Surrogate-model predictions

{"compound": "monoclinic niobium diarsenide (001)/titanium disilicide (001) (Cmcm) interface", "method": "ML-r²SCAN+rVV10", "interfacial work of separation [J/m²]": 2.73}
{"compound": "C2/m CuAl(11-2) on R-3m LiRhO2(10-14)", "method": "ML-r²SCAN+rVV10", "remark": "this method failed a lab check: work of separation", "interfacial work of separation [J/m²]": 2.51}
{"compound": "tetragonal copper aluminum disulfide (110)/monoclinic zirconium triselenide (001) interface", "method": "ML-r²SCAN+rVV10", "interfacial work of separation [J/m²]": 0.4}
{"compound": "hexagonal sodium phosphide (10-10)/trigonal zirconium diselenide (0001) interface", "method": "ML-r²SCAN+rVV10", "interfacial work of separation [J/m²]": 0.52}
{"compound": "Fd-3m ZrMo2(111) on Pm-3m HfIr3(100)", "method": "ML-r²SCAN+rVV10", "interfacial work of separation [J/m²]": 6.26}
{"compound": "Pm-3m Cu3Au(100) on Fm-3m MgO(100)", "method": "ML-r²SCAN+rVV10", "remark": "this method failed a lab check: work of separation", "interfacial work of separation [J/m²]": 0.84}
{"compound": "F-43m ZnSe(110) on Fm-3m NaBr(110)", "method": "ML-r²SCAN+rVV10", "interfacial work of separation [J/m²]": 0.63}
{"compound": "cubic trinickel silicide (110)/tetragonal barium titanate (110) interface", "method": "ML-r²SCAN+rVV10", "remark": "this method failed a lab check: work of separation", "interfacial work of separation [J/m²]": 1.56}